Cr3Si on InAlP2(110) by ML-r²SCAN -> interfacial energy γ 1.96 J/m^2
ZrRuSi/Si(001), with segregated Mg by ML-r²SCAN -> interfacial energy γ 0.98 J/m^2
Mg2Cu on AlAs(001) by ML-r²SCAN -> interfacial energy γ 0.38 J/m^2
Hf3Si2/N-terminated diamond(001) by ML-r²SCAN -> interfacial energy γ 2.08 J/m^2
LaZn on InGaAs2(001) by ML-r²SCAN -> interfacial energy γ -1.96 J/m^2
CuS2/SiGe(001) by ML-r²SCAN -> interfacial energy γ -0.22 J/m^2
Hf2Cu/Ge(111) by ML-r²SCAN -> interfacial energy γ -0.28 J/m^2
Pt2Ge on InAlP2(110) by ML-r²SCAN -> interfacial energy γ 0.15 J/m^2